Machine-learning estimates, not calculations

rutile SnO2 [P42/mnm], first-neighbour pair formed by an interstitial Mn atom and one F atom in an interstitial position by surrogate HSE06 (remark: shallow levels aren't counted) -> E(+1/0) − E_VBM 2.51 eV
anatase TiO2, complex of Sb at a Ti site and a C atom at an interstitial site by ML-HSE06 -> charge-conserving binding energy for Sb_Ti(+1) + C_i(-1) → Sb_Ti–C_i(0) 0.26 eV
rhombohedral perovskite LaAlO3, complex of phosphorus replacing an aluminum atom and a nitrogen atom at an interstitial site by ML-predicted HSE06 (remark: shallow levels aren't counted) -> energy of the +3/+2 transition above the valence band top 1.91 eV
alpha-GaN, Ba on Ga's site next to C on N's site by surrogate HSE06 -> binding energy evaluated at the conduction band's bottom -1.06 eV
sinoite (Si2N2O), 1NN complex of substitutional S on the O site with S substituting for N by estimated HSE06 (remark: shallow levels aren't counted) -> +1/-1 level below the conduction band minimum 1.84 eV
HfZrO4 [Pc], Na on Zr's site next to a vacancy of Hf, an ordered alloy by surrogate HSE06 -> binding energy (positive if they attract) (Na_Zr(-3) + v_Hf(0) → Na_Zr–v_Hf(-3)) 1.04 eV
β-Ga2O3, single Cr interstitial paired with Ge occupying one Ga site at nearest-neighbour distance by ML-predicted HSE06 -> binding energy (attraction positive) for Ge_Ga(+1) + Cr_i(0) → Ge_Ga–Cr_i(+1) 0.11 eV
2H-WSe2, nearest-neighbor pair of sulfur on the selenium site and a C_Se substitution by ML-predicted HSE06 (remark: shallow levels aren't counted) -> thermodynamic charge transition level (0/-1) from the valence band 0.49 eV
monoclinic HfO2 [P21/c], Fe on Hf's site next to Mo on Hf's site by ML-predicted HSE06 (remark: shallow levels aren't counted) -> position of the -1/-2 level above the VBM 3.67 eV
2H-WS2 [P63/mmc], first-neighbour pair formed by one La atom in place of a host W atom and Cd substituting for W by ML-predicted HSE06 -> fixed-charge binding energy (q = +1) 1.37 eV
periclase (MgO), complex of a Ge_Mg substitution and Zn substituting for Mg by ML-predicted HSE06 -> binding energy for Ge_Mg(+2) + Zn_Mg(0) → Ge_Mg–Zn_Mg(+2) 0.24 eV
h-BN [P63/mmc], Al-on-B substitution as a nearest neighbour of one Ga atom in place of a host B atom by estimated HSE06 (remark: shallow levels aren't counted) -> thermodynamic 0/-2 level above the valence band 4.75 eV